{"formula": "Ni2Rh3Ir3", "sg": "Pm, No. 6", "xc": "ML-r2SCAN", "absorption of a small sphere in water (700 to 1350 nm) [μm²/μm³]": 1.90}
{"formula": "Ag2S3", "sg": "Fdd2, No. 43", "case": "Sb substituting for S (SbS)", "xc": "ML-r²SCAN+rVV10, against HSE06's band edges", "defect's deepest level, from the nearer band edge [eV]": 0.52}
{"formula": "G-phase Mg6Ni16Si7", "xc": "ML-r2SCAN", "states at the Fermi level [per eV per atom]": 0.543}
{"formula": "MgV4Co3C3", "sg": "Immm, No. 71", "xc": "ML-r2SCAN", "spin polarisation of current [%]": 7}
{"formula": "La2PdBe", "sg": "P4/mmm", "xc": "ML-r2SCAN", "universal anisotropy index": 0.250}
{"formula": "AgCd2InSb4", "sg": "Pc", "xc": "ML-r²SCAN shifted to the HSE06 gap", "onset of direct absorption at 10 per μm [eV]": 1.26}
{"formula": "Co2Si-type Ni2Ge", "xc": "ML-r2SCAN", "states at Fermi level [per eV per atom]": 0.497}
{"formula": "Zr2Ru5AlB2", "sg": "P4/mbm, No. 127", "xc": "ML-r2SCAN", "reflectance (dip in reflectance) [%]": 44.5}